amorphous Ta52Fe24Hf24 oxide by ML-r²SCAN+rVV10 (remark: a learned potential made the glass) → ΔE_form -3.04 eV atom⁻¹
C10H8CoN2O6V2 (P-1) by ML-r²SCAN+rVV10 → electron band mass 11.1 mₑ
interface between Ti2In5 and gallium nitride (000-1) by ML-r²SCAN with HSE06 band edges (remark: this method failed a lab check) → ΦBn 0.89 eV
C19H14F2O4 (P-1) by ML-r²SCAN+rVV10 → hole effective mass mp* 11.4 mₑ